However they are worded, all statements below give machine-learned estimates of the named method's results, not calculations or measurements. Some random noise has been added.

The entry for Al(001) deposited over Mg at a dose of 4.6e14 cm^-2 on ReB2(10-10) (remark: not checked against measurements) records the ML-predicted r²SCAN impurity-modified work of separation as 2.1 J m⁻².
If you need the relaxed interfacial work of separation for Ni(111) on RuO2(100) with Cl at 0.45 monolayer coverage between them (remark: not checked against measurements), ML-predicted r²SCAN gives about 0.2 J m⁻².
In the case of an overlayer of Co(0001) on N-ended MoN(11-20) with 6.3 atoms of O per square nanometre at the buried interface (remark: not checked against measurements), the relaxed adhesion energy (work per area to split the interface, minimized over which surface keeps the impurity) from ML-predicted r²SCAN is 0.7 J m⁻².
The short answer is that the ML-predicted r²SCAN work of separation for the Ga(010)/NaF(001) junction incorporating an amount of Cr equivalent to 0.56 ML (remark: not checked against measurements) is 0.3 J m⁻².
With ML-predicted r²SCAN, the relaxed film-substrate work of separation for an interface holding 1.1e15 atoms/cm² of Al between In(101) and CeO2(111) (remark: not checked against measurements) is 1.2 J m⁻².
When an overlayer of CuAu(101) on B-ended NbB2(0001) with 2/3 ML of Cl at the buried interface (remark: this method has passed no lab check, and failed one on pairs that react) is treated with ML-predicted r²SCAN+rVV10, the relaxed work of adhesion is 1.5 J m⁻².
For the relaxed separation work (lower of the values for leaving the impurity on the film or on the substrate) of Cu(111) on Ta2C(01-12) with Cl at 0.25 monolayer coverage where the two meet (remark: not checked against measurements), ML-predicted r²SCAN yields 0.9 J m⁻².
Note on Pb(001) on TiO2-ended SrTiO3(001) with 5.8e14 atoms/cm² of O trapped beneath the film (remark: this method failed a lab check: a work of adhesion's change between two substrates): relaxed work of separation (cost per unit area of detaching the film, with the impurity on the more favourable face) with ML-predicted r²SCAN+rVV10 is about 1.2 J m⁻².
The ML-predicted r²SCAN+rVV10 functional places the work of adhesion (energy per area to part the interface into relaxed surfaces, leaving the impurity where the energy is lower) for the Ni(001)-on-TiN(001) interface carrying O at a dose of 6.2e14 cm^-2 (remark: this method has passed no lab check, and failed one on pairs that react) at 1.58 J m⁻².
The interfacial work of separation (both surfaces relaxed, impurity retained by the one that binds it more strongly) that ML-predicted r²SCAN assigns to the Re(0001)-on-PdSi(011) interface carrying 8.9 F atoms per square nanometre (remark: not checked against measurements) is about 0.4 J m⁻².
For reference, the ML-predicted r²SCAN+rVV10 work of separation (relaxed separated slabs minus the joined interface, per unit area, with the impurity on its preferred side) for Co(0001) on N-ended MoN(11-20) with 7.2 B atoms per square nanometre between them (remark: this method has passed no lab check, and failed one on pairs that react) is 2.0 J m⁻².
If ML-predicted r²SCAN is used for an interface holding B at 4.8 atoms per nm² between Cu(111) and Ni2Si(210) (remark: not checked against measurements), the resulting relaxed separation work is 2.7 J m⁻².
